# Neural-network predictions for real and hypothetical materials

Compound  Method  Remark  Result
interface of K0.5Ag0.5NbO3 with Sr0.5Pb0.5Hf0.75Sn0.25O3 on K0.5Ag0.5NbO3(001)  an ML model of a dielectric-dependent hybrid with spin–orbit coupling  this method failed a lab check  conduction band step from K0.5Ag0.5NbO3 to Sr0.5Pb0.5Hf0.75Sn0.25O3 1.9 eV
interface of β-Al0.75Ga1.25O3 with β-Al1.5Ga0.5O3 on β-Al0.25Ga1.75O3(010)  an ML model of a dielectric-dependent hybrid with spin–orbit coupling  this method failed a lab check  conduction band step from β-Al0.75Ga1.25O3 to β-Al1.5Ga0.5O3 0.7 eV